# Properties predicted by machine learning for known or invented materials (not simulated directly)

formula; space group; case; method; ionization potential (IP) [eV]
monoclinic Cs3 Po3 Sn1; C2/m; (131) slab; ML-r²SCAN; 3.64
trigonal Cl6 Fe1 Pb1; P3̄1c; (0001) slab; ML-r²SCAN; 7.64
monoclinic Sc1 Se6 Y3; P2₁/m; (100) slab; ML-r2SCAN+rVV10; 5.65
orthorhombic Au1 Cs1 Te1; Pmma; (001) slab; ML-r2SCAN+rVV10; 3.81
trigonal Ca1 O6 Ra3 Sn2; P3̄m1; (011̄2) slab; ML-r2SCAN+rVV10; 3.47
cubic Ca1 Te2; Pa3̄; (111) slab; ML-r2SCAN+rVV10; 5.22
monoclinic Se2 Sn1 Sr1; P2₁/c; (100) slab; ML-r2SCAN+rVV10; 5.11
monoclinic H1 O4 Sn1 V1; Pc; (010) slab; ML-r2SCAN+rVV10; 5.29
tetragonal Cu2 Na4 S3; I4₁/a; (001) slab; ML-r2SCAN+rVV10; 4.03
hexagonal B1 Ba3 O7 P1; P6₃mc; (0001) slab; ML-r²SCAN; 3.86
pyrite-type SiN₂; -; (201) slab; ML-r2SCAN+rVV10; 6.07
Cs2La2Ti3O10; C2/c; (100) surface; ML-r2SCAN+U+rVV10; 2.92
monoclinic Mg5 Te6; C2/m; (010) slab; ML-r2SCAN+rVV10; 5.09
Cs2Li2BaBi2; R-3m; (0001) surface; ML-r2SCAN+rVV10; 1.70
trigonal O6 Pd2 Tc1; P3̄1m; (101̄1) slab; ML-r²SCAN; 6.38
tetragonal In1 Na1 Te2; I4/mcm; (110) slab; ML-r2SCAN+rVV10; 4.28
triclinic Pd2 S15 Sn2; P1; (001) slab; ML-r2SCAN+rVV10; 5.65
YAP (yttrium orthoaluminate); -; (100) slab; ML-r2SCAN+rVV10; 6.56
CuAs2O6; P-1; (001) surface; ML-r²SCAN; 8.03
Ba2MgSe3; C2/c; (010) surface; ML-r²SCAN; 3.92
triclinic Bi4 Cd3 O14 V2; P1̄; (100) slab; ML-r2SCAN+U; 6.27
HfGeO4; I-4; (100) surface; ML-r2SCAN+rVV10; 8.33
CuZnO(AsO4); Pnnm; (010) surface; ML-r²SCAN; 7.41
tetragonal B1 Li1 Se4 Zn2; I4̄2m; (102) slab; ML-r²SCAN; 5.80
SiGe6P2H18Cl4; P21/c; (100) surface; ML-r2SCAN+rVV10; 6.91
monoclinic Cs3 O9 Pb1 Ru2; C2/c; (010) slab; ML-r²SCAN; 4.18
orthorhombic O1 Tl1 Zn1; Pnma; (100) slab; ML-r²SCAN; 4.18
hexagonal Be19 O2 P10 Si1; P6₃/mmc; (101̄0) slab; ML-r²SCAN; 4.39
rhombohedral Al4 As4 Hg1 S1; R3m; (011̄2) slab; ML-r2SCAN+rVV10; 5.69
K2SrCdP2; Pmc21; (201) surface; ML-r2SCAN+rVV10; 2.46
rhombohedral O12 Sc7 Y1; R3̄; (213̄4) slab; ML-r²SCAN; 5.32
ZnSO4; Cmcm; (112) surface; ML-r2SCAN+rVV10; 8.18